Q: What does ML-DFT-r2SCAN give for Ni₄GeSi (P4mm, tetragonal)?
A: The R(650 nm) is 58.9 %.

Task: estimate the ML-DFT-r2SCAN result for ZrRu4Sn3 (I4/mmm).
Answer: R(650 nm) 48.4 %

Q: What does ML-DFT-r2SCAN give for intermetallic La₃NiPt₂Ti₃ (P6̄2m, hexagonal)?
A: The R(650 nm) is 57.5 %.

Q: What does ML-r2SCAN+rVV10 give for Y₃Ag₂Sb₂Te₃O (Imm2, orthorhombic)?
A: The R(650 nm) is 33.8 %.